Neural-network predictions for real and hypothetical materials (not calculations)

non-crystalline aluminum silicon oxynitride (Si/(Al+Si) = 0.44, N/(N+O) = 0.38) | ML-HSE (remark: a learned potential made the glass) | predicted gap with tail states: 4.3 eV
non-crystalline Si0.19As0.35Se0.46 | ML-HSE (remark: a learned potential made the glass) | predicted gap without tail states: 2.4 eV
non-crystalline Ge0.38Si0.04As0.08S0.5 | ML-r²SCAN+D3 (remark: a learned potential made the glass) | predicted gap without tail states: 1.8 eV
non-crystalline Sc0.61Si0.29Mg0.1O1.59 | ML-HSE (remark: a learned potential made the glass) | predicted gap with tail states: 5.4 eV
non-crystalline aluminum silicon strontium oxynitride (Si/(Al+Si+Sr) = 0.4, Sr/(Al+Si+Sr) = 0.13, N/(N+O) = 0.37) | ML-r²SCAN (remark: a learned potential made the glass) | predicted gap with tail states: 3.3 eV
non-crystalline Ga0.11As0.75Sb0.14 | ML-HSE (remark: a learned potential made the glass) | predicted gap without tail states: 1.6 eV
non-crystalline Ge0.18Si0.1Sb0.28Se0.44 | ML-r²SCAN+D3 (remark: a learned potential made the glass) | predicted gap without tail states: 1.3 eV
non-crystalline Ga0.08Ge0.35Te0.48Se0.09 | ML-HSE (remark: a learned potential made the glass) | predicted gap without tail states: 1.4 eV
non-crystalline aluminum silicon yttrium oxynitride (Si/(Al+Si+Y) = 0.41, Y/(Al+Si+Y) = 0.16, N/(N+O) = 0.39) | ML-r²SCAN (remark: a learned potential made the glass) | predicted gap with tail states: 3.4 eV
non-crystalline Ta0.82Sr0.18O2.23 | ML-HSE (remark: a learned potential made the glass) | predicted gap with tail states: 4.7 eV
amorphous Si81Mg19 oxide | ML-r²SCAN (remark: a learned potential made the glass) | predicted gap with tail states: 4.6 eV
amorphous As38Ga6S48Te8 | ML-HSE (remark: a learned potential made the glass) | predicted gap without tail states: 2.1 eV
non-crystalline Al0.42Y0.3Ti0.15Si0.13O1.64 | ML-r²SCAN (remark: a learned potential made the glass) | predicted gap with tail states: 3.5 eV
non-crystalline La0.57Si0.3Mg0.13O1.59 | ML-r²SCAN (remark: a learned potential made the glass) | predicted gap with tail states: 4.3 eV
non-crystalline Sr0.3Al0.24Ta0.23Ge0.23O1.7 | ML-r²SCAN (remark: a learned potential made the glass) | predicted gap with tail states: 4.1 eV
non-crystalline Si0.44Al0.3Mg0.26O1.59 | ML-r²SCAN (remark: a learned potential made the glass) | predicted gap with tail states: 4.3 eV
amorphous Ge27Sb24Te49 | ML-HSE (remark: a learned potential made the glass) | predicted gap without tail states: 1.2 eV
Si21Ti12.3O66.7 glass | ML-r²SCAN (remark: a learned potential made the glass) | predicted gap with tail states: 3.4 eV
non-crystalline silicon scandium lanthanum oxynitride (Sc/(Si+Sc+La) = 0.25, La/(Si+Sc+La) = 0.12, N/(N+O) = 0.2) | ML-r²SCAN (remark: a learned potential made the glass) | predicted gap with tail states: 3.4 eV
non-crystalline Ge0.28Si0.21Se0.51 | ML-HSE (remark: a learned potential made the glass) | predicted gap without tail states: 2.1 eV
amorphous Ge16Ga64Te20 | ML-r²SCAN+D3 (remark: a learned potential made the glass) | predicted gap without tail states: 1.4 eV
non-crystalline Y0.44La0.33Sc0.23O1.5 | ML-r²SCAN (remark: a learned potential made the glass) | predicted gap with tail states: 3.9 eV
non-crystalline Ge0.18Si0.11Sb0.26Te0.45 | ML-r²SCAN+D3 (remark: a learned potential made the glass) | predicted gap without tail states: 1.0 eV
amorphous Ge24S14Te62 | ML-HSE (remark: a learned potential made the glass) | predicted gap without tail states: 1.4 eV
non-crystalline As0.21Te0.19Se0.6 | ML-r²SCAN+D3 (remark: a learned potential made the glass) | predicted gap without tail states: 1.3 eV
amorphous Si39Al34Sc21Y6 oxynitride with 6% N | ML-r²SCAN (remark: a learned potential made the glass) | predicted gap with tail states: 3.8 eV
amorphous Si63Al25Ti7Mg5 oxide | ML-HSE (remark: a learned potential made the glass) | predicted gap with tail states: 4.6 eV
non-crystalline gallium tantalum oxynitride (Ta/(Ga+Ta) = 0.17, N/(N+O) = 0.24) | ML-HSE (remark: a learned potential made the glass) | predicted gap with tail states: 3.5 eV
amorphous Ge12S88 | ML-HSE (remark: a learned potential made the glass) | predicted gap without tail states: 3.2 eV
non-crystalline Ge0.22Si0.09Sb0.32Se0.37 | ML-r²SCAN+D3 (remark: a learned potential made the glass) | predicted gap without tail states: 1.2 eV
non-crystalline As0.27Sb0.03Te0.19Se0.51 | ML-r²SCAN+D3 (remark: a learned potential made the glass) | predicted gap without tail states: 1.4 eV
non-crystalline silicon aluminum yttrium oxynitride (Al/(Si+Al+Y) = 0.31, Y/(Si+Al+Y) = 0.07, N/(N+O) = 0.33) | ML-HSE (remark: a learned potential made the glass) | predicted gap with tail states: 4.5 eV